Surrogate-model predictions

Calculations on TiB2(0001) deposited on FePt(100) with ML-predicted r2SCAN+rVV10 yield a separation work of 5.51 J/m2. Calculations on ScSi(111) deposited on GdGaO3(100) with ML-predicted r2SCAN+rVV10 (remark: this method failed a lab check: work of separation) yield a separation work of 1.54 J/m2. With ML-predicted r2SCAN+rVV10, we obtain for Mo(110) on Sc-ended ScB2(11−21) (aluminium diboride structure) (remark: this method has passed no lab check, and failed one on pairs that react) an ideal work of separation (W_sep) of 2.81 J/m2. With ML-predicted r2SCAN+rVV10, we obtain for CuRhO2(01-12) deposited on CaMg2As2(0001) a separation work of 1.46 J/m2. With ML-predicted r2SCAN+rVV10, we obtain for K2PdCl6(110) deposited on Ge(110) a separation work of 1.23 J/m2. With ML-predicted r2SCAN+rVV10, we obtain for cubic CdS(110) deposited on tetragonal BaTiO3(110) a separation work of 1.12 J/m2. Calculations on AlB2(10-12) deposited on TaO2(100) with ML-predicted r2SCAN+rVV10 yield a separation work of 0.94 J/m2. With ML-predicted r2SCAN+rVV10, we obtain for KAs(001) deposited on CaTe(100) a separation work of 0.37 J/m2. Calculations on AlInAs2(100) [zincblende (110)] deposited on Mg2GeO4(110) with ML-predicted r2SCAN+rVV10 yield a separation work of 2.29 J/m2. With ML-predicted r2SCAN+rVV10, we obtain for Ti5Si3(10-10) deposited on FeSn(10-10) a separation work of 2.92 J/m2. Calculations on Fe3C(110) deposited on CaAg(010) with ML-predicted r2SCAN+rVV10 yield a separation work of 2.15 J/m2. With ML-predicted r2SCAN+rVV10, we obtain for V8N(100) deposited on Zr2InN(0001) a separation work of 4.46 J/m2. Calculations on Fm-3m CoSi2(110) on Fd-3m YRh2(110) with ML-predicted r2SCAN+rVV10 yield a separation work of 4.19 J/m2. With ML-predicted r2SCAN+rVV10, we obtain for ThOTe(001) deposited on Cu2GeS3(010) a separation work of 0.22 J/m2. With ML-predicted r2SCAN+rVV10, we obtain for YPd3(100) deposited on VP(10-10) a separation work of 3.07 J/m2. Calculations on P63/mmc Co(10-11) on Fm-3m CeO2(111) with ML-predicted r2SCAN+rVV10 (remark: this method failed a lab check: work of separation) yield a separation work of 1.89 J/m2. Calculations on TaN(10-11) (P-62m) deposited on Sr3P4(010) with ML-predicted r2SCAN+rVV10 (remark: this method failed a lab check: work of separation) yield a separation work of 1.73 J/m2. Calculations on Fm-3m Fe3Si(100) on Pm-3m BaSnO3(100) with ML-predicted r2SCAN+rVV10 (remark: this method failed a lab check: work of separation) yield a separation work of 3.17 J/m2. Calculations on YGe3(001) deposited on LaPd3(100) with ML-predicted r2SCAN+rVV10 yield a separation work of 3.26 J/m2. With ML-predicted r2SCAN+rVV10, we obtain for I-42d AgAlSe2(101) on I4/m Ga2Te5(121) a separation work of 0.52 J/m2. With ML-predicted r2SCAN+rVV10, we obtain for Pm-3m LaSn3(111) on P63mc CdBr2(0001) (remark: this method failed a lab check: work of separation) a separation work of 0.38 J/m2. Calculations on Hf2Ge(101) deposited on CrSi2(10-10) with ML-predicted r2SCAN+rVV10 (remark: this method failed a lab check: work of separation) yield a separation work of 4.25 J/m2. Calculations on P42/mnm IrO2(101) on P-6m2 WN(10-12) with ML-predicted r2SCAN+rVV10 yield a separation work of 4.95 J/m2. With ML-predicted r2SCAN+rVV10, we obtain for TiRu(100) deposited on Ti9Se2(010) a separation work of 3.93 J/m2. Calculations on SrHg(111) deposited on YCo5(0001) with ML-predicted r2SCAN+rVV10 yield a separation work of 2.48 J/m2. With ML-predicted r2SCAN+rVV10, we obtain for MoP(10-11) deposited on NbTe4(100) a separation work of 1.39 J/m2. With ML-predicted r2SCAN+rVV10, we obtain for Mo3Ge(100) deposited on ZrGe2(010) a separation work of 3.27 J/m2. Calculations on hexagonal Co(10-11) deposited on LaRh(010) with ML-predicted r2SCAN+rVV10 yield a separation work of 2.58 J/m2. Calculations on P21/m Nb2Se3(10-1) on Fm-3m TaC(100) with ML-predicted r2SCAN+rVV10 yield a separation work of 0.96 J/m2. Calculations on Ir3Si4(100) deposited on tetragonal BaTiO3(100) with ML-predicted r2SCAN+rVV10 (remark: this method failed a lab check: work of separation) yield a separation work of 2.01 J/m2. Calculations on TaN(11-20) (P-62m) deposited on Pd(100) with ML-predicted r2SCAN+rVV10 yield a separation work of 2.48 J/m2. Calculations on Mo(100) deposited on AgAlSe2(110) with ML-predicted r2SCAN+rVV10 (remark: this method failed a lab check: work of separation) yield a separation work of 2.61 J/m2.